Output of a DFT surrogate:

When HfZn2Sn2 (space group Cmcm) is calculated with ML-r²SCAN, the DOS at EF with SOC is 0.32 per eV per atom.

When CaMg3(TeO3)4 (space group P2_12_12_1) is calculated with ML-r²SCAN, the F_vib(100 K) is 63 meV per atom.